Surrogate-model predictions

According to ML-r²SCAN+rVV10, P3121 AlPO4(0001) on P-3m1 CaMg2Bi2(0001) has a work of interfacial separation of 1.63 J/m2.

At the ML-r²SCAN+rVV10 level, I4/mmm KrF2(101) on Fm-3m Li2S(110) shows a work of interfacial separation of 1.22 J/m2.

According to ML-r²SCAN+rVV10, cubic Cu₃TaS₄(110)/cubic GaSb(110) has a work of interfacial separation of 0.65 J/m2.

At the ML-r²SCAN+rVV10 level, P4/mbm Mo3B2(110) on P63/mmc SrCuAs(10-10) (remark: this method failed a lab check: work of separation) shows a work of interfacial separation of 2.32 J/m2.